Estimates for ideal, clean interfaces

| Compound | Theory | Remark | Work of separation per unit area [J m-2] |
|---|---|---|---|
| P63/mmc Zr(0001)/Fm-3m K2Te(111) junction | ML-r2SCAN+rVV10 | this method failed a lab check: work of separation | 0.73 |
| I4/mmm Pa(110) on Pn-3m SiC2N4(111) | ML-r2SCAN+rVV10 | this method failed a lab check: work of separation | 1.96 |
| Immm V3B4(001)/R-3m Sb2Te2Se(0001) junction | ML-r2SCAN+rVV10 | this method failed a lab check: work of separation | 1.86 |
| Pm-3m NbIr3(100)/F-43m GaAs(110) junction | ML-r2SCAN+rVV10 | this method failed a lab check: work of separation | 3.09 |
| Fm-3m YP(100) on Ibam SiSe2(010) | ML-r2SCAN+rVV10 | this method failed a lab check: work of separation | 0.4 |
| Fm-3m Cs2ZrCl6(111) on R-3m TlBiS2(0001) | ML-r2SCAN+rVV10 | - | 0.19 |
| Pm-3m SrMg(100)/P42/mnm Ti2N(110) junction | ML-r2SCAN+rVV10 | - | 2.2 |
| P-3m1 TiS2(0001)/P4/nmm BaZrN2(001) junction | ML-r2SCAN+rVV10 | - | 0.98 |
| P-3m1 Sb2Te(0001)/Pm-3m ScPt3(111) junction | ML-r2SCAN+rVV10 | - | 1.8 |
| Pnma NiGe(001)/Fm-3m LiCl(100) junction | ML-r2SCAN+rVV10 | this method failed a lab check: work of separation | 0.3 |
| Pm-3m PrHg(100)/P63/mmc Ho(10-10) junction | ML-r2SCAN+rVV10 | - | 2.47 |
| P63/mmc GaSe(0001) on Pmn21 Ag3AsS4(010) | ML-r2SCAN+rVV10 | - | 0.28 |